Estimated by a model fitted to DFT

Compound, Space group, System, Theory, Result
monoclinic ZrO2, -, defect pair of a F dopant on an O site and a Zn dopant on a Zr site (FO–ZnZr), ML-HSE, binding energy (positive if they attract) (F_O(+1) + Zn_Zr(-2) → F_O–Zn_Zr(-1)) 0.91 eV
β-Si3N4, P63/m, Ba on Si's site next to Sn on Si's site, ML-predicted HSE, binding energy (positive if they attract) (Ba_Si(+2) + Sn_Si(0) → Ba_Si–Sn_Si(+2)) 0.3 eV
4H-SiC, -, defect pair of a Cl dopant on a C site and a F dopant on a C site (ClC–FC), ML-estimated HSE, binding energy (positive if they attract) (Cl_C(+3) + F_C(+1) → Cl_C–F_C(+4)) -0.14 eV
diamond-cubic Ge, Fd-3m, defect pair of a B substitutional and interstitial F (B(Ge)–F(i)), ML-predicted HSE, binding energy (positive if they attract) (B_Ge(-1) + F_i(+1) → B_Ge–F_i(0)) 0.72 eV
cubic Y2O3, Ia-3, Zn on Y's site next to interstitial O, ML-predicted HSE, binding energy (positive if they attract) (Zn_Y(+1) + O_i(+1) → Zn_Y–O_i(+2)) 1 eV
CuAu-I ordered In0.5Ga0.5As, P-4m2, "defect pair of a Ge dopant on an In site and a Si dopant on an In site (GeIn–SiIn), an ordered alloy", estimated HSE, binding energy (positive if they attract) (between neutral defects) -0.34 eV
GaSb-I, -, defect pair of a Te dopant on a Sb site and interstitial Cu (Te(Sb)–Cu(i)), surrogate HSE, binding energy (positive if they attract) (Te_Sb(+1) + Cu_i(+1) + 2 e⁻ → Te_Sb–Cu_i(0)) 0.05 eV
α-Al2O3, R-3c, defect pair of a Mn dopant on an Al site and interstitial H (Mn(Al)–H(i)), ML-HSE, binding energy (positive if they attract) (between neutral defects) 3.58 eV
rhombohedral LaAlO3, R-3c, defect pair of a Lu dopant on a La site and interstitial Cu (Lu(La)–Cu(i)), estimated HSE, binding energy (positive if they attract) (Lu_La(0) + Cu_i(-1) → Lu_La–Cu_i(-1)) 0.33 eV
HfO2, Pca2_1, defect pair of an Al dopant on a Hf site and a S dopant on an O site (AlHf–SO), surrogate HSE, binding energy (positive if they attract) (Al_Hf(-1) + S_O(+4) → Al_Hf–S_O(+3)) 3.08 eV
wurtzite AlN, P6_3mc, defect pair of a Br dopant on a N site and a N monovacancy (BrN–VN), estimated HSE, binding energy (positive if they attract) (Br_N(+2) + v_N(0) → Br_N–v_N(+2)) 0.8 eV
hexagonal GaN, -, defect pair of a La dopant on a Ga site and a Ga monovacancy (LaGa–VGa), ML-estimated HSE, binding energy (positive if they attract) (Fermi level at the valence band's top) 1.75 eV